monoclinic KFr<sub>5</sub>Br<sub>6</sub> (C2/m, monoclinic) | ML-r2SCAN+rVV10 shifted to the HSE06 gap | α<sub>dir</sub>(589 nm) 0.0 per μm
rhombohedral CsRuC<sub>3</sub>N<sub>3</sub> (R3m, rhombohedral) | ML-r2SCAN shifted to the HSE06 gap | α<sub>dir</sub>(589 nm) 0.0 per μm